trigonal Pd3P2S8(0001) covered by scheelite-type HfGeO4(112) was studied in ML-r2SCAN+rVV10 with HSE06 band edges, where its valence offset (film less substrate) equals -1.21 eV.

Within ML-r2SCAN, with HSE06's ε∞, CrBi3Se6 (P2, no. 3) is found to have a static dielectric constant of 44.8.

glassy Zr-Mg-Sr-O (cation ratio Zr:Mg:Sr = 61:23:16) was studied in ML-r2SCAN+rVV10 (remark: a learned potential made the glass), where its density equals 4.85 g/cm³.

ZnPt4Co4 (I4/mmm, no. 139) was studied in ML-r2SCAN meta-GGA, where its bulk modulus equals 215 GPa.

Within ML-r2SCAN+rVV10, InCuNb2O6 (Pbam, no. 55) is found to have a formation energy of -2.25 eV/atom.

Within ML-r2SCAN+rVV10, Nd3Sb2Se (P-3m1, no. 164) is found to have a bulk modulus of 66 GPa.

Within an ML model of a dielectric-dependent hybrid+SOC, a KTa0.5Sb0.5O3/Ba0.5Ca0.5GeO3 heterostructure, (001) orientation, at the in-plane lattice constant of Ba0.5Sr0.5TiO3 (remark: this method failed a lab check) is found to have an electron barrier from the first layer into the second of -2.70 eV.

Within ML-r2SCAN meta-GGA, the interface between Co3W and amorphous HfO2 (remark: a learned potential made the glass; this method failed a lab check) is found to have an effective work function of 4.18 eV.